Calculated results with some random noise added

## La2O3 (space group P-3m1), +2 state of mobile interstitial Zr, hexagonal, unpaired electrons: 2
approximate HSE06 results
rate-limiting migration barrier (within the (0 0 1) plane): 1.73 eV

## TiO2 (space group I41/amd), -5 state of In(Ti) diffusing via V(Ti), anatase
approximate HSE06 results
remark: The guest and the vacancy have formal charges of one sign, so they may repel, and be kept together only by the definition
migration barrier (along [0 1 0]): 2.21 eV

## wurtzite GaN, S_N–V_N pair with charge +2
approximate HSE06 results
remark: The guest and the vacancy have formal charges of one sign, so they may repel, and be kept together only by the definition
hopping barrier for long-range diffusion (within the (0 0 1) plane): 4.63 eV

## CaF2 (space group Fm-3m), interstitial Cr atom in the +3 charge state, fluorite-type, unpaired electrons: 3
approximate r2SCAN results
migration energy (in all three dimensions): 2.06 eV

## Cu2O, Co_int carrying total charge 0, cuprite, unpaired electrons: 3
approximate HSE06 results
remark: The search reached its limit of time before it had tried every likely hop, so a lower path is likelier than usual; Not every hop of the path was converged in the final supercell
long-range migration barrier (in all three dimensions): 1.12 eV

## HfSiO4 (space group I41/amd), K migration by the interstitial mechanism, zircon-type, charge +1
approximate r2SCAN results
rate-limiting migration barrier (along [0 0 1]): 0.12 eV

## α-Al2O3, interstitial Ta with charge +5
approximate HSE06 results
remark: 1 of the search's elastic bands or relaxations gave no result, which could hide a lower path; In r2SCAN a form with the displaced host atom further from the guest, or the host further rearranged, lies up to 0.3 eV below the lowest compact form
activation energy for migration (along [0 0 1]): 4.85 eV

## YOF (space group R-3m), vacancy-mediated Hf diffusion, rhombohedral, on Y's site, paired with a vacancy of Y, charge -2
approximate HSE06 results
activation energy for migration (within the (0 0 1) plane): 2.97 eV

## Si3N4 (space group P63/m), Hf_int carrying total charge +2, β-phase, unpaired electrons: 2
approximate r2SCAN results
activation energy for migration (along [0 0 1]): 0.6 eV